Estimates, from a fitted model

Columns: ML-estimated m_e* [free electron masses]; ML-estimated band-gap energy [electronvolts]; ML-estimated average atomic volume [Å³/atom]; ML-estimated Debye θ [K]
B3GaP4: 0.35, 2.08, 13.6, 740
Cd2Si4C3: 0.38, 1.45, 13.6, 530
MgI: 0.47, 2.54, 30, 180
Cs3InAs2: 0.25, 1.11, 41, 120
Li3Cr3As4: 1.0, 0.57, 16.2, 290
Cmc21 Rb3SbSe4: 0.9, 2.10, 36, 130
LuBe2La5O11: 1.6, 5.40, 13.8, 400
Zn3Al6Gd2S15: 1.1, 3.27, 21, 340
K2Ba3Sn5As8: 0.32, 0.58, 31, 190
Cd1.45Sc1.1Sn0.3825Co0.0675O4: 0.38, 3.48, 12.4, 440
C0.96N0.04: 1.1, 2.09, 8.9, 1000
Na2CaNb2O7: 0.64, 3.73, 12.7, 490
F-43m In0.95Ga0.05Sb: 0.017, 0.22, 34, 210
I4/mcm CsSe: 0.8, 2.06, 44, 120
Ca1.15In1.36Rh0.34Sn0.15O4: 0.38, 2.95, 12.5, 440
PdCl3: 1.6, 1.57, 23, 180